Estimates from a network trained on simulations for possibly hypothetical materials:

Task: estimate the ML-r²SCAN result for Cd$_{3}$Cs$_{2}$S$_{4}$ [Ibam].
Answer: predicted volume deformation potential of the band gap a$_{V}$ -2.02 eV

Task: estimate the ML-r2SCAN+rVV10 result for HfTiS6 [P-1].
Answer: predicted volume deformation potential of the band gap a$_{V}$ 0.95 eV

Task: estimate the ML-r2SCAN+rVV10 result for AgLaBaTe$_{2}$Se [P2$_{1}$/m].
Answer: predicted volume deformation potential of the band gap a$_{V}$ 2.13 eV

Q: What does ML-r²SCAN give for BaGa12O19 [P42/ncm]?
A: The predicted volume deformation potential of the band gap a$_{V}$ is -8.10 eV.

Task: estimate the ML-r2SCAN+rVV10 result for C$_{14}$H$_{14}$Cl$_{2}$I$_{4}$Pb [P2/c].
Answer: predicted volume deformation potential of the band gap a$_{V}$ 0.97 eV

Task: estimate the ML-r²SCAN result for Nb$_{7}$ZrNa$_{25}$O$_{32}$ [P1].
Answer: predicted volume deformation potential of the band gap a$_{V}$ -2.97 eV

Task: estimate the ML-r2SCAN+rVV10 result for CaSn2GeSe4 [P2/m].
Answer: predicted volume deformation potential of the band gap a$_{V}$ 3.34 eV

Q: What does ML-r2SCAN+U give for Ca2NbVO6 [P21/c]?
A: The predicted volume deformation potential of the band gap a$_{V}$ is 1.96 eV.

Task: estimate the ML-r2SCAN+U result for V$_{10}$BaO$_{15}$ [Cmce].
Answer: predicted volume deformation potential of the band gap a$_{V}$ 0.88 eV

Q: What does ML-r²SCAN give for Ag$_{2}$BaO$_{4}$ [I4$_{1}$/a]?
A: The predicted volume deformation potential of the band gap a$_{V}$ is -1.28 eV.

Task: estimate the ML-r2SCAN+U result for Mo$_{3}$Co$_{4}$Mn$_{3}$Mg$_{2}$O$_{18}$ [Cc].
Answer: predicted volume deformation potential of the band gap a$_{V}$ 2.88 eV

Q: What does ML-r2SCAN+rVV10 give for Rb2InAg7Te4Se2 [P-421m]?
A: The predicted volume deformation potential of the band gap a$_{V}$ is -0.20 eV.

Q: What does ML-r²SCAN give for Ti$_{2}$ScLiO$_{6}$ [R3]?
A: The predicted volume deformation potential of the band gap a$_{V}$ is -1.36 eV.

Task: estimate the ML-r²SCAN result for barium metavanadate [P$\bar{3}$1m].
Answer: predicted volume deformation potential of the band gap a$_{V}$ -0.25 eV

Q: What does ML-r2SCAN+rVV10 give for Bi(NH3)(NH2)F2 [P21/c]?
A: The predicted volume deformation potential of the band gap a$_{V}$ is 1.68 eV.

Q: What does ML-r²SCAN give for Sn2(AsO4)Cl [Ama2]?
A: The predicted volume deformation potential of the band gap a$_{V}$ is 2.46 eV.

Q: What does ML-r2SCAN+rVV10 give for CdC4N2H4Cl2 [Imma]?
A: The predicted volume deformation potential of the band gap a$_{V}$ is 2.49 eV.

Task: estimate the ML-r2SCAN+rVV10 result for C$_{10}$H$_{14}$Br$_{2}$ClB [P$\bar{1}$].
Answer: predicted volume deformation potential of the band gap a$_{V}$ 0.84 eV

Task: estimate the ML-r2SCAN+rVV10 result for CaBa$_{2}$P$_{4}$ [Fdd2].
Answer: predicted volume deformation potential of the band gap a$_{V}$ 1.12 eV

Q: What does ML-r²SCAN give for Fe$_{4}$Mg$_{3}$Si$_{2}$Se$_{3}$O$_{10}$ [P$\bar{1}$]?
A: The predicted volume deformation potential of the band gap a$_{V}$ is 0.40 eV.

Task: estimate the ML-r²SCAN result for La$_{2}$MgSrO$_{5}$ [P2$_{1}$/c].
Answer: predicted volume deformation potential of the band gap a$_{V}$ 0.78 eV

Q: What does ML-r2SCAN+rVV10 give for K$_{11}$H$_{11}$Se$_{17}$Cl$_{2}$O$_{2}$ [P1]?
A: The predicted volume deformation potential of the band gap a$_{V}$ is 0.42 eV.

Q: What does ML-r2SCAN+rVV10 give for C$_{7}$H$_{14}$ClN$_{10}$O$_{6}$Sm [P$\bar{1}$] (remark: 4f levels left out)?
A: The predicted volume deformation potential of the band gap a$_{V}$ is 0.77 eV.

Task: estimate the ML-r²SCAN result for ZrScNaO$_{4}$ [P$\bar{3}$].
Answer: predicted volume deformation potential of the band gap a$_{V}$ -1.24 eV

Q: What does ML-r2SCAN+U give for Sn2MnO3 [Cc]?
A: The predicted volume deformation potential of the band gap a$_{V}$ is 3.19 eV.

Q: What does ML-r2SCAN+rVV10 give for AgLaBaSe$_{2}$Te [Cmcm]?
A: The predicted volume deformation potential of the band gap a$_{V}$ is 0.61 eV.

Q: What does ML-r²SCAN give for Sc$_{2}$Ag$_{2}$Cd$_{3}$O$_{5}$S$_{2}$ [I4/mmm]?
A: The predicted volume deformation potential of the band gap a$_{V}$ is -2.91 eV.

Q: What does ML-r2SCAN+rVV10 give for CsLaCd6Sn2Te14 [P4/nbm]?
A: The predicted volume deformation potential of the band gap a$_{V}$ is 1.42 eV.

Task: estimate the ML-r2SCAN+rVV10 result for CaIn2Se4 [R-3m].
Answer: predicted volume deformation potential of the band gap a$_{V}$ -2.01 eV

Q: What does ML-r2SCAN+rVV10 give for sulphuryl fluoride [Fdd2]?
A: The predicted volume deformation potential of the band gap a$_{V}$ is -0.65 eV.

Task: estimate the ML-r²SCAN result for Ag$_{2}$V$_{2}$Li$_{2}$RbKO$_{8}$ [Pm].
Answer: predicted volume deformation potential of the band gap a$_{V}$ 0.20 eV

Q: What does ML-r2SCAN+rVV10 give for C14H10HgN6O2 [C2]?
A: The predicted volume deformation potential of the band gap a$_{V}$ is 1.94 eV.